Estimates, from a fitted model

# ML-estimated total thermal conductivity [W/mK]; ML-estimated formation enthalpy [eV/at.]
LiCuS: 2.14, -0.90
TmPdSb: 3.04, -1.19
Tl$_3$SbSe$_3$: 0.318, -0.35
K$_2$GdYPd: 8.3, -0.25
Rb7Mn12Si12 (space group C2/m): 3.72, -0.15
Nb$_{2.92}$Ta$_{0.08}$Br$_7$: 1.42, -1.11
BiBr2GaS (space group Cmcm): 0.70, -0.76
CaCu$_3$P$_4$O$_{12}$: 1.77, -2.22